compound  space group  theory  remark  result
beta-MoNi₄  -  ML-DFT-r2SCAN  -  interband ε2 (1.25 eV) 50
Li₃Ca₃Ga₁₈Sn₄  #1  ML-DFT-r2SCAN  -  resistivity times mean free path along best axis 19 ×10⁻¹⁶ Ω m²
Tl₂CaO₂  #166  ML-DFT-r2SCAN  -  electron density of states mass 1.1 m_e
Na2CrN3  P-1  ML-DFT-HSE06  -  estimated least direct gap with spin-orbit coupling 1.8 eV
Ni₆Ir  #63  ML-DFT-r2SCAN  -  unscreened plasma energy of free electrons 4.9 eV
K₂Ca₃Ge₃S₁₅  #82  ML-r2SCAN+rVV10  -  longitudinal sound speed 4.3 km/s
Zn₂Be₃S₅  #4  ML-DD-r2SCANH with spin-orbit coupling  -  excess of the least direct gap over the band gap by DD-r2SCANH 0.12 eV
Y₅Cu  #123  ML-DFT-r2SCAN  probably metallic, and in good metals electrons carry most of the heat  minimum lattice thermal conductivity 0.52 W/(m K)
Sr₃MgMn₂O₈  #99  ML-r2SCAN+U  -  electron mass (in the ab plane) 0.3 m_e
SrCuGe₂O₆  #15  ML-r2SCAN and HSE06  -  total infrared intensity 5885 km/mol
HfMn  #74  ML-DFT-r2SCAN  -  reflectance (650 nm) 54 %
ordered Zr₀.₅Ti₀.₅Zn₂WS₄O₃  #2  ML-DFT-r2SCAN  -  estimated gap slope with log volume 0.8 eV